Estimated by a model fitted to DFT

ML-estimated r²SCAN+rVV10 run on orthorhombic As₂O₅(101) with an orthorhombic Si₂N₂O(010) overlayer finished: work of separation per unit area = 1.98 J/m²
ML-estimated r²SCAN+rVV10 run on Pt(001) on a TiSi(210) (FeB structure) substrate (remark: this method has passed no lab check, and failed one on pairs that react) finished: interface separation energy = 4.73 J/m²
ML-estimated r²SCAN+rVV10 run on P63/mmc Lu(0001) on P63/mmc MoTe2(0001) (remark: this method failed a lab check: work of separation) finished: work of separation per unit area = 1.95 J/m²
ML-estimated r²SCAN+rVV10 run on Ti(0001) on an Y₂SiO₅(001) (X2 oxyorthosilicate structure) substrate (remark: this method failed a lab check: a work of adhesion's change between two substrates) finished: interface separation energy = 1.81 J/m²
ML-estimated r²SCAN+rVV10 run on P4/mmm NbRu(101) on I4/mmm ZrAl3(001) finished: work of separation per unit area = 3.97 J/m²
ML-estimated r²SCAN+rVV10 run on antifluorite K₂S(111) with a hexagonal Ta₃AlC₂(0001) overlayer (remark: this method failed a lab check: work of separation) finished: work of separation per unit area = 0.67 J/m²
ML-estimated r²SCAN+rVV10 run on Pnma Co2Si(101) on Fd-3m C(110) (remark: this method failed a lab check: work of separation) finished: work of separation per unit area = 4.87 J/m²
ML-estimated r²SCAN+rVV10 run on β-Mg₂Si(110) with a cubic La₂Hf₂O₇(110) overlayer finished: work of separation per unit area = 0.84 J/m²
ML-estimated r²SCAN+rVV10 run on trigonal La₂O₂Se(011̄1) with a monoclinic Ni₃Sn₄(100) overlayer (remark: this method failed a lab check: work of separation) finished: work of separation per unit area = 1.31 J/m²
ML-estimated r²SCAN+rVV10 run on K(110) on a Sc-terminated ScB₂(112̄1) (aluminium diboride structure) substrate (remark: this method has passed no lab check, and failed one on pairs that react) finished: interface separation energy = 0.57 J/m²
ML-estimated r²SCAN+rVV10 run on P63/mmc Ti3Al(10-10) on Pnma TlF3(010) (remark: this method failed a lab check: work of separation) finished: work of separation per unit area = 7.58 J/m²
ML-estimated r²SCAN+rVV10 run on P4/mmm FePt(101) on P4/nmm Ta2Se(001) finished: work of separation per unit area = 1.18 J/m²
ML-estimated r²SCAN+rVV10 run on Fd-3m La2Zr2O7(110) on Fd-3m Ca2Nb2O7(110) finished: work of separation per unit area = 2.63 J/m²
ML-estimated r²SCAN+rVV10 run on orthorhombic Ag₂BaSnS₄(001) with a cubic V₃Sn(100) overlayer (remark: this method failed a lab check: work of separation) finished: work of separation per unit area = 2.43 J/m²
ML-estimated r²SCAN+rVV10 run on orthorhombic PtSi(100) with a tetragonal V₈N(100) overlayer finished: work of separation per unit area = 4.51 J/m²
ML-estimated r²SCAN+rVV10 run on orthorhombic SrSi₆N₈(010) with an orthorhombic CaAg(010) overlayer (remark: this method failed a lab check: work of separation) finished: work of separation per unit area = 1.89 J/m²